Properties predicted by machine learning for real and hypothetical materials (not first-principles results)

| compound | symmetry | case | method | result |
|---|---|---|---|---|
| Cr7Si7PdO37 | Fdd2 | - | ML-DFT-r2SCAN | effective mass of a hole (m*_h) 16 m_e |
| CrSn(BO3)2(01-1) slab | P-1 | from the bulk band edges | ML-r2SCAN+U | ionization energy 5.0 eV |